Estimated by a model fitted to DFT

crystal	theory	remark	interfacial work of separation [J m⁻²]
V3S(101) [I-42m]/Te3SeO8(001) [P-1]	ML-estimated r2SCAN+rVV10	this method failed a lab check: work of separation	3.13
HfSi2(021) [Cmcm]/BaTe3(101) [P-421m]	ML-estimated r2SCAN+rVV10	this method failed a lab check: work of separation	0.94
YSb(100) [Fm-3m]/Si(100) [Fd-3m]	ML-estimated r2SCAN+rVV10	this method failed a lab check: work of separation	1.29
LaPt2(110) [Fd-3m]/ZnTe(110) [F-43m]	ML-estimated r2SCAN+rVV10	this method failed a lab check: work of separation	1.37
Nb3B4(001) [Immm]/PtSb(10-11) [P63/mmc]	ML-estimated r2SCAN+rVV10	-	3.78
P6/mmm NbAu2(10-10) on Cmc21 Cs2S3(110)	ML-estimated r2SCAN+rVV10	this method failed a lab check: work of separation	1.22
ErMg(110) [Pm-3m]/GaN(110) [F-43m]	ML-estimated r2SCAN+rVV10	this method failed a lab check: work of separation	2.92
Im-3m Nb(111) on I41md NbAs(103)	ML-estimated r2SCAN+rVV10	-	3.18
Ta(110) [Im-3m]/Mo3Ge(111) [Pm-3n]	ML-estimated r2SCAN+rVV10	-	4.66
Cr3C(010) [Pnma]/Sb(0001) [R-3m]	ML-estimated r2SCAN+rVV10	-	3.01
Au(001)–B-terminated MgB2(10−14) interface	ML-estimated r2SCAN+rVV10	this method has passed no lab check, and failed one on pairs that react	2.45
NiSi(111) [Pnma]/Ni(100) [Fm-3m]	ML-estimated r2SCAN+rVV10	-	4.8